Estimated by a model fitted to DFT

orthorhombic Sr2Ge(100)/orthorhombic BiGaO3(100) junction by surrogate r2SCAN+rVV10 → ideal work of separation (W_sep) 1.5 J m⁻²
rhombohedral HgIn(01-12)/rhombohedral Cs2O(0001) junction by surrogate r2SCAN+rVV10 (remark: this method failed a lab check: work of separation) → ideal work of separation (W_sep) 0.49 J m⁻²
P-62m SrP(10-10) on F-43m TiCoSb(110) by surrogate r2SCAN+rVV10 → ideal work of separation (W_sep) 1.73 J m⁻²
cubic Ge(111)/rhombohedral Bi2GeTe4(0001) junction by surrogate r2SCAN+rVV10 → ideal work of separation (W_sep) 0.59 J m⁻²